{"formula": "SrTiO3", "sg": "Pnma", "xc": "ML-r2SCAN meta-GGA", "remark": "without LO-TO splitting", "ω_max(Γ) [cm⁻¹]": 816}
{"formula": "Sr2AuO3", "sg": "C2/m", "case": "(20-1) surface", "xc": "ML-r2SCAN meta-GGA", "γ_surf [J/m2]": 0.7}
{"formula": "tetragonal Co2Cr2V6Ta3B9", "sg": "P4/mmm, #123", "xc": "ML-r2SCAN, quasi-harmonic to first order", "average linear CTE at room temperature (r2SCAN) [×10⁻⁶ K⁻¹]": 6}
{"formula": "Ge4Te74Se22 glass", "xc": "ML-r2SCAN+rVV10", "remark": "a learned potential made the glass", "E [GPa]": 18}
{"formula": "monoclinic LaNaSe2", "sg": "C2/m, #12", "case": "As_Se center", "xc": "an ML model of the study of a defect (r2SCAN, against HSE06's band edges, with one trapped carrier's self-interaction removed)", "remark": "further charges may be stable", "defect formation energy at mid-gap under the most favorable growth conditions [eV]": 1.0}
{"formula": "amorphous Co74B20Se6", "xc": "ML-r2SCAN meta-GGA", "remark": "a learned potential made the glass", "formation energy relative to the pure elements [eV atom⁻¹]": 0.0}
{"formula": "KNa2BiCl6", "sg": "I-4", "xc": "ML-r2SCAN+rVV10", "isotopically pure average lattice thermal conductivity at room temperature (r2SCAN, BTE) [W/m·K]": 0.5}
{"formula": "amorphous P42B31Fe11Hf16", "xc": "ML-r2SCAN meta-GGA", "remark": "a learned potential made the glass; the modulus is about 15% above a fully relaxed glass's", "E [GPa]": 134}
{"formula": "monoclinic TiMn3Co3BPd", "sg": "Pm, #6", "xc": "ML-DFT (PBEsol)", "resistivity ρ at 300 K [μΩ-cm]": 71}
{"formula": "monoclinic Ti8NbSc7O32(010)", "sg": "C2, #5", "xc": "ML-r2SCAN meta-GGA", "γ_surf [J/m2]": 1.0}
{"formula": "orthorhombic B2IrO6", "sg": "Pnnm, #58", "case": "T/K = 300", "xc": "ML-r2SCAN meta-GGA", "lattice thermal conductivity κ_l in the absence of isotopic disorder [W/m·K]": 15}
{"formula": "monoclinic C4H4INaO5", "sg": "P21/c, #14", "xc": "ML-r2SCAN+rVV10", "electron effective mass m* [m_e]": 6}
{"formula": "hexagonal Al4Mg6Ba", "sg": "P-6m2, #187", "xc": "ML-r2SCAN meta-GGA", "shear modulus G [GPa]": 30}
{"formula": "Si0.48Al0.38Ca0.14O0.818N0.568 glass", "xc": "ML-r2SCAN+rVV10", "remark": "a learned potential made the glass", "density [g cm⁻³]": 2.9}
{"formula": "orthorhombic PuZnCsTe3", "sg": "Cmcm, #63", "xc": "ML-r2SCAN, averaged at 300 K, over all directions", "average hole effective mass [m_e]": 0.8}
{"formula": "orthorhombic Pb6Sn4Ti5O30", "sg": "Pnnm, #58", "xc": "ML-r2SCAN meta-GGA", "formation energy per atom [eV atom⁻¹]": -2.0}
{"formula": "Ga13Ge37Te34S16 glass", "xc": "an ML model of a learned potential", "density [g cm⁻³]": 4.9}
{"formula": "MgNiFe2O6", "sg": "Cm", "case": "at 300 K", "xc": "ML-r2SCAN+U", "lattice thermal conductivity κ_l in the absence of isotopic disorder [W/m·K]": 14}
{"formula": "cubic Rh3HfB(111)", "sg": "Pm-3m, #221", "xc": "ML-r2SCAN+rVV10", "γ_surf [J/m2]": 2.5}
{"formula": "tetragonal cobalt metaborate", "sg": "P42/m, #84", "xc": "ML-r2SCAN+U", "compression modulus [GPa]": 198}
{"formula": "Au(111) bonded to Hf-terminated SrHfO3(101)", "xc": "ML-r2SCAN+rVV10", "remark": "this method failed a lab check", "reversible work per unit area to separate the interface into two free surfaces [J/m2]": 1.0}
{"formula": "rhombohedral Ti3PdS6", "sg": "R-3, #148", "xc": "ML-rev-vdW-DF2", "predicted electronic band gap [eV]": 0.0}
{"formula": "tetragonal V3Tm2N7(201)", "sg": "P-421m, #113", "xc": "ML-r2SCAN meta-GGA", "remark": "4f levels left out", "ionisation energy [eV]": 4.9}
{"formula": "(Ba,Rb)O_x-inserted amorphous SiO2/HfO2 (inserted cations: 50% Ba, 50% Rb)", "xc": "ML-r2SCAN meta-GGA", "remark": "a learned potential made the glass; this method failed a lab check; the HfO2 is largely crystalline", "ΔV_T [V]": -1.80}
{"formula": "tetragonal CoSbGe4", "sg": "P4/mmm, #123", "xc": "ML-r2SCAN meta-GGA", "compression modulus [GPa]": 85}
{"formula": "orthorhombic ZnCdO2", "sg": "Pmc21, #26", "case": "O_Zn center", "xc": "ML-DD-RSH-CAM", "remark": "further charges may be stable", "trap level E_t − E_v (+/0) [eV]": 1.6}
{"formula": "monoclinic Ag2BaAs2", "sg": "P21/m, #11", "case": "Ba vacancy diffusion, ion charge: 2, path: the easiest", "xc": "ML-HSE06 on a learned potential's paths", "activation energy for migration [eV]": 1.9}
{"formula": "monoclinic AgGaZn11AlMg7", "sg": "C2/m, #12", "xc": "ML-r2SCAN meta-GGA", "predicted electronic band gap [eV]": 0.0}
{"formula": "monoclinic TiNa2O3(010)", "sg": "C2/c, #15", "xc": "ML-RPBE", "OH adsorption energy (RPBE) [eV]": 1.5}
{"formula": "monoclinic NaKTeOF6", "sg": "P21/c, #14", "xc": "ML-r2SCAN meta-GGA", "optical permittivity ε_opt": 2.0}
{"formula": "amorphous Ge54Ti25Si21 oxide", "xc": "ML-r2SCAN+rVV10", "remark": "a learned potential made the glass", "formation energy relative to the pure elements [eV atom⁻¹]": -2.4}
{"formula": "tetragonal SrSi2NiIr2Rh2", "sg": "P-4m2, #115", "xc": "ML-HSE06 hybrid DFT", "predicted electronic band gap [eV]": 0.0}